Estimated by a model fitted to DFT

With surrogate r²SCAN+rVV10, we obtain for a cubic HfRu (110)/rhombohedral NiS (022̄1) stack a work of separation of 3.2 J/m².
With surrogate r²SCAN+rVV10, we obtain for a tetragonal Sn (100)/B2 YbIn (100) stack a work of separation of 1.8 J/m².
With surrogate r²SCAN+rVV10, we obtain for an orthorhombic ScGe (111)/tetragonal Mo₂B (101) stack a work of separation of 3.5 J/m².
Calculations on a body-centered cubic Li (100)/tetragonal Ta₂Ni (101) stack with surrogate r²SCAN+rVV10 yield a work of separation of 2.6 J/m².